Estimated by a model fitted to DFT

{"formula": "fluorite ceria", "case": "C–Cl complex (C(Ce)–Cl(i))", "xc": "ML-predicted DFT-HSE06", "binding energy (neutral pair from neutral constituents, energy released on pairing) [eV]": 1.95}
{"formula": "monoclinic HfO2", "sg": "P21/c", "case": "P on O's site next to interstitial N", "xc": "ML-predicted DFT-HSE06", "binding energy (P(O)^{-1} + N(i)^{+1} -> (P(O)-N(i))^{0}, energy released on pairing) [eV]": 2.05}
{"formula": "wurtzite zinc oxide", "sg": "P63mc", "case": "Cl–Si complex (Cl(O)–Si(Zn))", "xc": "ML-DFT-HSE06", "binding energy (Cl(O)^{+1} + Si(Zn)^{+2} -> (Cl(O)-Si(Zn))^{+3}, energy released on pairing) [eV]": -1.72}
{"formula": "4H-silicon carbide", "sg": "P63mc", "case": "B–Mg complex (B(C)–Mg(Si))", "xc": "ML-predicted DFT-HSE06", "binding energy (B(C)^{+1} + Mg(Si)^{+1} -> (B(C)-Mg(Si))^{+2}, energy released on pairing) [eV]": 1.53}
{"formula": "2H-tungsten diselenide", "case": "Ag–Mo complex (Ag(W)–Mo(W))", "xc": "ML-predicted DFT-HSE06", "binding energy (neutral pair from neutral constituents, energy released on pairing) [eV]": -0.01}
{"formula": "2H-molybdenum disulfide", "case": "K–P complex (K(Mo)–P(S))", "xc": "ML-DFT-HSE06", "binding energy (K(Mo)^{+1} + P(S)^{-1} + 2 h⁺ -> (K(Mo)-P(S))^{+2}, energy released on pairing) [eV]": 1.44}
{"formula": "anatase TiO2", "sg": "I41/amd", "case": "Ge on Ti's site next to Ti on O's site", "xc": "ML-DFT-HSE06", "binding energy (Ge(Ti)^{0} + Ti(O)^{0} -> (Ge(Ti)-Ti(O))^{0}, energy released on pairing) [eV]": 0.85}
{"formula": "rock salt magnesium oxide", "case": "C–vacancy complex (C(O)–Va(Mg))", "xc": "ML-estimated DFT-HSE06", "binding energy (C(O)^{+4} + Va(Mg)^{-2} -> (C(O)-Va(Mg))^{+2}, energy released on pairing) [eV]": 5.25}
{"formula": "α-tin monoxide", "sg": "P4/nmm", "case": "As–N complex (As(Sn)–N(i))", "xc": "ML-predicted DFT-HSE06", "binding energy (As(Sn)^{+1} + N(i)^{-1} -> (As(Sn)-N(i))^{0}, energy released on pairing) [eV]": 0.89}
{"formula": "IGZO", "sg": "P2/m", "case": "Ga–Hf complex (Ga(Zn)–Hf(Zn)), ordered alloy", "xc": "ML-estimated DFT-HSE06", "binding energy (p-type limit, E_F = E_v, energy released on pairing) [eV]": -0.6}
{"formula": "monoclinic gallium oxide", "case": "Ge–Si complex (Ge(Ga)–Si(O))", "xc": "ML-estimated DFT-HSE06", "binding energy (Ge(Ga)^{+1} + Si(O)^{+2} -> (Ge(Ga)-Si(O))^{+3}, energy released on pairing) [eV]": -0.42}
{"formula": "sinoite (disilicon dinitride oxide)", "case": "La–vacancy complex (La(Si)–Va(Si))", "xc": "ML-DFT-HSE06", "binding energy (E_F = E_v + E_g/2, energy released on pairing) [eV]": 1.17}